At the ML-r2SCAN+rVV10 level, H$_2$Ir$_3$C$_3$S$_4$N$_3$F$_6$ in P3m1 shows a m$_e$* of 2.11 m_e. According to ML-r2SCAN meta-GGA, ScAlTiO5 in Pbam has a m$_e$* of 2.17 m_e. At the ML-r2SCAN+U level, GeNb$_2$O$_{12}$Pb$_4$Zr in Pnna shows a m$_e$* of 0.82 m_e. At the ML-r2SCAN+rVV10 level, S$_4$Sc$_2$Zn thiospinel shows a m$_e$* of 0.28 m_e. At the ML-r2SCAN meta-GGA level, YHf2VO8 in I222 shows a m$_e$* of 4.9 m_e. According to ML-r2SCAN+rVV10, Sn30H40Bi2O2S4 in P-1 has a m$_e$* of 0.66 m_e. At the ML-r2SCAN meta-GGA level, Y4TiF16 in P-1 shows a m$_e$* of 32 m_e. At the ML-r2SCAN+U level, NpCr3HgMoN6O8 in P-3m1 shows a m$_e$* of 5.3 m_e. According to ML-r2SCAN+rVV10, C$_{35}$H$_{27}$P$_3$O$_2$ in C2 has a m$_e$* of 7.5 m_e. At the ML-r2SCAN meta-GGA level, As$_6$Hf$_3$Li$_{10}$O$_{32}$Tl$_8$ in P2$_1$/c shows a m$_e$* of 0.92 m_e. According to ML-r2SCAN meta-GGA, the francium potassium iron hydride FrK$_3$Fe$_4$H$_{12}$ in C2 has a m$_e$* of 1.79 m_e. At the ML-r2SCAN+rVV10 level, Cs2TlCa2Cl7 in I4/mmm shows a m$_e$* of 1.01 m_e. According to ML-r2SCAN+U, the lanthanum molybdenum oxide LaMoO$_4$ in I4$_1$/amd has a m$_e$* of 2.37 m_e. According to ML-r2SCAN+rVV10, C$_{10}$H$_{20}$S$_2$O$_3$ in P1 has a m$_e$* of 5.3 m_e. At the ML-r2SCAN+rVV10 level, C$_9$H$_{13}$ClO$_4$ in P2$_1$ shows a m$_e$* of 7.6 m_e. At the ML-r2SCAN meta-GGA level, the copper magnesium fluoride Cu$_2$MgF$_8$ in P2$_1$/c shows a m$_e$* of 3.3 m_e.